Estimates, from a fitted model

Columns: ML-estimated band gap [eV]; ML-estimated linear coefficient of thermal expansion [10⁻⁶/K]; ML-estimated volume per atom [Å³ per atom]; ML-estimated thermal conductivity [W m⁻¹ K⁻¹]
Rb3Nb2SbS11 = 1.99, 27, 26.9, 0.81
K2Ga3CuTe6 (C2/c) = 1.10, 23, 31.7, 0.92
Rb2Ba3Ge2Se8 = 2.46, 21, 32.3, 0.64
TbP3Si = 1.10, 8, 19.95, 2.77
AgLiS = 1.82, 21, 17.51, 1.16
Cu2SnO0.3S2.7 = 1.10, 10, 19.43, 1.55
CdO16Ti11 = 0.34, 10, 11.01, 3.00
PrC5S8 = 2.79, 18, 21.7, 1.65